None of the values below was calculated or measured; each is a machine-learned estimate of what the named method would yield. Some random noise has been added.

If you need the pairing energy (isolated defects minus complex) for neutral defects for Re on Ge's site next to interstitial Ru in diamond-cubic Ge (Fd-3m), surrogate HSE06 hybrid DFT gives 1.93 eV.
As for one C atom adsorbed on the sheet taken up by the Te monovacancy in monolayer MoTe2, the complex binding energy (sum of the two neutral formation energies minus that of the neutral pair) with surrogate HSE06 hybrid DFT comes out at about 2.58 eV.
Within the surrogate r2SCAN+rVV10 approximation, the work of separation after relaxation for a film of Rh(111) on LaAlO3(10-14) (rhombohedral perovskite structure) with S at a coverage of 0.45 ML at the interface (remark: this method failed a lab check: a work of adhesion's change between two substrates) takes the value about 0.3 J m⁻².
If surrogate HSE06 hybrid DFT is used for the complex formed by Be substituting for Si and Ca substituting for Si in zinc-blende Si0.5Ge0.5 (F-43m, ordered mixed crystal), the resulting binding energy (positive if they attract) (between neutral defects) is 0.89 eV.
The value we adopt for the surrogate r2SCAN meta-GGA segregation energy of one Pt atom in an interstitial position at the junction of ZrSi (FeB type) and Ge(100) (remark: an idealized interface) is -2.3 eV.
If you need the neutral-interstitial binding energy for the dopant-decorated vacancy C3V in α-Ge after capturing one B atom in an interstitial position, surrogate HSE06 hybrid DFT gives 3.9 eV.
For an In–La defect pair (In$_{Ge}$–La$_{Ge}$) in Ge, the pairing energy for neutral defects (isolated defects minus complex) expected from surrogate HSE06 hybrid DFT is about 0.58 eV.
